Surrogate-model predictions for known or invented materials (not first-principles results).

ML-r2SCAN+rVV10 gives GdIF in P63mc an energy change from FM to the most stable non-FM ordering of -9 meV per magnetic atom.

ML-DFT-r2SCAN gives CrSrGeP2 in Pbcm an energy change from FM to the most stable non-FM ordering of -52 meV per magnetic atom.

ML-DFT-r2SCAN gives In2Be6Gd6Nd2O21 in P21 (remark: 4f moments left out) an energy change from FM to the most stable non-FM ordering of -2 meV per magnetic atom.

ML-DFT-r2SCAN predicts that CuFe2VB4 in Pmmm has an energy change from FM to the most stable non-FM ordering of -20 meV per magnetic atom.

ML-DFT-r2SCAN gives ZrGd in Pmn21 an energy change from FM to the most stable non-FM ordering of -4 meV per magnetic atom.

ML-DFT-HSE06 predicts that ZnCrO5P in C2/c has an energy change from FM to the most stable non-FM ordering of -20 meV per magnetic atom.

ML-DFT-r2SCAN predicts that Ir3Ca2 in P4332 has an energy change from FM to the most stable non-FM ordering of 2 meV per magnetic atom.

ML-r2SCAN+rVV10 gives V2S3 in P21/c an energy change from FM to the most stable non-FM ordering of -19 meV per magnetic atom.